Values estimated by a neural network for real and hypothetical materials (not calculations):

formula	space group	functional	remark	result
monolayer PdSe2 on PtTe	-	ML-r2SCAN+rVV10 with HSE06 band edges	this method failed a lab check	φBn 1.10 eV
KMg3GeAs	P4/nmm, no. 129	ML-DFT-r2SCAN	-	incompressibility 30.5 GPa
Mg2Be9B2C7	I4/m, no. 87	ML-DFT-r2SCAN	-	incompressibility 173 GPa
La2IrGe2	C2/m, no. 12	ML-DFT-r2SCAN	-	shear modulus G 35.4 GPa